Estimates, from a fitted model

For each compound: ML-estimated work function Φ [electron-volts]; ML-estimated bulk modulus B [gigapascals]; ML-estimated formation enthalpy [eV atom⁻¹]; ML-estimated melting point [K]
Sn0.25B0.75 (Fd-3m) = 4.99 130 0.10 1561
Si<sub>0.3</sub>O<sub>0.7</sub> = 5.77 41 -3.04 1405
MnCa3O = 2.87 51 -1.26 1318
FeTaP = 4.41 240 -0.79 2099
Al<sub>6</sub>Ca = 3.85 66 -0.16 1061
Rb<sub>2</sub>SeI<sub>6</sub> = 5.13 14 -0.72 686
Ti3P-type Ta<sub>3</sub>Ge = 3.94 210 -0.32 2288
CaSi10 = 4.33 80 -0.11 1222
SnS<sub>1.9</sub>Se<sub>0.1</sub> = 5.01 31 -0.52 1006
Hf<sub>2</sub>Co (P-3m1) = 3.79 120 -0.34 1550
ZrNbB7 = 4.67 230 -0.61 2869
Zn<sub>0.01</sub>Pb<sub>0.99</sub>Se (Fm-3m) = 4.75 51 -0.50 1329
GePd<sub>2</sub>H<sub>5</sub>Br<sub>3</sub>C = 4.71 17 -0.37 465
TlBi<sub>0.2</sub>Sb<sub>0.8</sub>S<sub>2</sub> = 4.81 23 -0.35 786
Cl9SbTe3 = 5.45 14 -0.66 467
Si0.84Ge0.16C = 5.20 220 -0.31 2565
La0.3Ca0.7B6 = 2.60 170 -0.44 2670
WSSe<sub>0.95</sub>Te<sub>0.05</sub> = 5.02 58 -0.73 1600
NaSi0.89Ge0.11 = 3.37 26 -0.09 808
Tb<sub>0.12</sub>Eu<sub>0.88</sub>B<sub>6</sub> (Pm-3m) = 3.56 140 -0.54 2558
MnAsSe<sub>3</sub> = 5.12 33 -0.42 912
Ba<sub>5</sub>Si<sub>4</sub> = 2.29 32 -0.49 1287
Zr<sub>3</sub>Mn = 3.69 100 -0.12 1558
ordered ZnSe<sub>0.25</sub>S<sub>0.75</sub> = 5.24 74 -1.01 1826